Estimates, from a fitted model

Columns: ML-estimated volume per atom [Å³]; ML-estimated thermal conductivity [W/(m K)]; ML-estimated enthalpy of formation from the elements [eV/at.]; ML-estimated modulus of compression [GPa]
CaIn2Se4 (Fddd, #70) 27.6, 1.29, -1.09, 38.0
NaLaH2Se2O9 (P3121, #152) 13.35, 1.42, -1.67, 48.1
Sc2MnH8C2Cl2 11.77, 2.50, -0.72, 33.4
NaGd2IrO6 12.52, 2.97, -2.53, 121
Rb2LiCoF6 14.07, 1.63, -2.79, 44.0
Cs3Na6AlB2As6 28.9, 0.94, -0.51, 19.7
La3Nb5O17 13.32, 2.02, -3.26, 123
TaGaTe3 28.1, 1.06, -0.41, 30.0
Na3SmSi3O9 13.40, 1.80, -3.05, 69
Na2PdO2 13.22, 4.22, -1.30, 72
W6PbI14 35.8, 0.84, -0.28, 16.4
H8CoBr2O4 11.34, 1.77, -0.98, 23.5
Sn2TeO5 (P21/c, #14) 14.60, 3.34, -1.56, 78
Sc2TiO4.7S0.3 12.16, 3.88, -3.58, 160
CeH10N2Cl3O3 11.31, 1.52, -1.17, 24.3
RbDyHgS3 26.4, 0.91, -1.47, 36.7
Ca5GdV2SbO14 13.92, 2.13, -3.02, 92
Na2ReI6 36.9, 0.59, -0.67, 14.0
V3H11N4O9 9.58, 1.95, -1.15, 26.2
Fe3As8 16.49, 5.9, -0.22, 119
NbNiSb2 19.28, 14.2, -0.37, 119
HoPO3 13.13, 3.72, -3.21, 110
KCd6P4Cl6 24.8, 1.08, -0.91, 32.6
CeV2H2CO6 10.87, 2.66, -2.25, 103